Within ML-r2SCAN+U, Ba3CaO9Os2 in P63/mmc, No. 194 (remark: without LO-TO splitting) is found to have a highest optical phonon frequency at Γ of 813 cm⁻¹. Os3Pd in P4/mmm, No. 123 was studied in ML-DFT-r2SCAN (remark: without LO-TO splitting), where its highest optical phonon frequency at Γ equals 222 cm⁻¹. Within ML-r2SCAN+rVV10, Ba3DyYS6 in R-3c (remark: without LO-TO splitting) is found to have a highest optical phonon frequency at Γ of 312 cm⁻¹. Within ML-r2SCAN+U, F6Fe4O in P42/nmc, No. 137 (remark: without LO-TO splitting) is found to have a highest optical phonon frequency at Γ of 556 cm⁻¹. AgCl in Pccn was studied in ML-DFT-r2SCAN (remark: without LO-TO splitting), where its highest optical phonon frequency at Γ equals 195 cm⁻¹. Within ML-DFT-r2SCAN, Au5Ba2Cs in Cmcm, No. 63 (remark: without LO-TO splitting) is found to have a highest optical phonon frequency at Γ of 134 cm⁻¹. GaNiO9RbW2 in P-62m, No. 189 was studied in ML-DFT-r2SCAN (remark: without LO-TO splitting), where its highest optical phonon frequency at Γ equals 968 cm⁻¹. Within ML-DFT-r2SCAN, Hf3O10Sr4 in I4/mmm, No. 139 (remark: without LO-TO splitting) is found to have a highest optical phonon frequency at Γ of 781 cm⁻¹. Within ML-DFT-r2SCAN, Cs5Fr15H4N16 in P21212, No. 18 (remark: without LO-TO splitting) is found to have a highest optical phonon frequency at Γ of 2183 cm⁻¹. SrHf2O5 in P21 was studied in ML-DFT-r2SCAN (remark: without LO-TO splitting), where its highest optical phonon frequency at Γ equals 805 cm⁻¹. AgAu6GaPb2 in Cc, No. 9 was studied in ML-HSEsol (remark: without LO-TO splitting), where its highest optical phonon frequency at Γ equals 195 cm⁻¹. LiS7SiY3 in P63, No. 173 was studied in ML-DFT-r2SCAN (remark: without LO-TO splitting), where its highest optical phonon frequency at Γ equals 571 cm⁻¹. Within ML-r2SCAN+rVV10, CdMg2O3 in Cmc21, No. 36 (remark: without LO-TO splitting) is found to have a highest optical phonon frequency at Γ of 577 cm⁻¹. Within ML-DFT-r2SCAN, AuB8Ni7 in Amm2, No. 38 (remark: without LO-TO splitting) is found to have a highest optical phonon frequency at Γ of 876 cm⁻¹. NdN in P63mc was studied in ML-DFT-r2SCAN (remark: without LO-TO splitting), where its highest optical phonon frequency at Γ equals 419 cm⁻¹. IrN6Na3O12 in R-3m, No. 166 was studied in ML-DFT-r2SCAN (remark: without LO-TO splitting), where its highest optical phonon frequency at Γ equals 1501 cm⁻¹.